Every entry in this file is a machine-learned estimate of what the listed functional would return, not a calculated or measured result. Some random noise has been added.

Checked the surrogate r2SCAN minimum segregation energy (interface minus semiconductor interior, at the most favourable site) for the Er3Si5/Si(110) heterointerface hosting a single Se atom replacing Si (remark: an idealized interface) and got -4.8 eV.
For reference, the surrogate HSE06 pairwise binding energy for Al substituting for Si directly beside Cu at a site normally held by Ge in SiGe (F-43m) (remark: all defects neutral) is 0.0 eV.
Evaluating the film-substrate work of separation (including relaxation, with the impurity remaining on the surface where it is more stable) for Al3Sc(111) on B-ended HfB2(0001) (aluminium diboride structure) with an amount of Cr equivalent to 1/3 ML between them (remark: not checked against measurements) with surrogate r2SCAN gives about 2.83 J/m².
The short answer is that the surrogate HSE06 full dissociation energy (cost of separating the cluster into a vacancy and individual dopants, all neutral) for a complex of one vacancy and two P and one Sn on adjoining lattice sites in Ge (Fd-3m) is 3.75 eV.
The neutral binding energy (referenced to the two isolated neutral defects, positive if pairing is favoured) obtained with surrogate HSE06 for a single Pt interstitial immediately neighbouring the Pt interstitial in SiGe, ordered as zinc blende (the real alloy is random) is about 1.3 eV.
As for the S-on-Si substitution at the boundary between SiGe(110) and a film of Ti (remark: an idealized interface), the bulk-to-interface segregation energy with surrogate r2SCAN comes out at about -3.6 eV.
We consider one Pt atom in an interstitial position at the Y2Au (relaxed from COD 2018284)/Si(110) interface (remark: an idealized interface), for which the surrogate r2SCAN segregation energy (final minus initial energy as the dopant leaves the semiconductor interior for the best interface site) is -2.91 eV.
Question: For the Mo(110)/LaScO3(010) (orthorhombic perovskite structure) interface after the addition of C at 1/3 monolayer coverage (remark: this method failed a lab check: a work of adhesion's change between two substrates), what is the relaxed separation energy per unit area in surrogate r2SCAN+rVV10? Answer: 1.6 J/m².
Entry for the Zn monovacancy directly beside Nb at an interstitial site in zinc-blende ZnSe (remark: all defects neutral): surrogate HSE06 defect-pair binding energy = about 4.6 eV.
In surrogate HSE06, the capture energy (drop in energy on adding one neutral interstitial to the neutral cluster) associated with Si (Fd-3m) containing an extra Ru atom between lattice sites attached to the vacancy-centred Sn4V cluster is 2.09 eV.
Q: What is the surrogate r2SCAN relaxed work of adhesion for the W(110)/MgO(001) (rock salt structure) stack with 3.4 atoms/nm² of B between the layers (remark: not checked against measurements)? A: 1.2 J/m2.
Going by surrogate r2SCAN, the interfacial segregation energy (energy at the preferred interface site, taking the semiconductor interior as zero) for amorphous Zr0.9Al0.1O1.95 on Si(001) with substitutional Ga on the Si site at the interface (remark: an idealized interface; a learned potential made the glass) should be 0.23 eV.
The surrogate r2SCAN+rVV10 functional places the separation energy per unit area (after relaxation, impurity kept on the side that minimizes the energy) for a layer of Ta(110) on a substrate of rock salt-type HfC(001) with 4.7 atoms of P per square nanometre sandwiched between them (remark: this method has passed no lab check, and failed one on pairs that react) at 2.3 J/m².
For an interface holding S at 0.33 monolayer coverage between Mg(0001) and rhombohedral oxyfluoride-type YOF(0001) (remark: this method failed a lab check: a work of adhesion's change between two substrates), we find the surrogate r2SCAN+rVV10 relaxed work of separation (cost per unit area of detaching the film, with the impurity on the more favourable face) to be 0.3 J/m2.
Density functional theory with surrogate r2SCAN puts the interfacial segregation energy for the Ni interstitial sitting between the Mo2C film and the Si(110) surface (remark: an idealized interface) at about -1.42 eV.
